Estimates, from a fitted model

For each compound: ML-estimated ΔH_f [eV atom⁻¹]; ML-estimated volume per atom [Å³]
URh2O6 is -1.99, 11.66
Rb3PuICl6 is -2.15, 34.3
Am3 Cl4 In1 O4 is -2.83, 18.08
N1 O3 U1 is -2.50, 15.34
O3 Rb1 Th1 is -3.25, 18.03
elpasolite Cs2NaUCl6 is -2.30, 32.3
Mg1 Pu3 is -0.17, 26.0
Cd1 Ni1 U4 is -0.06, 20.7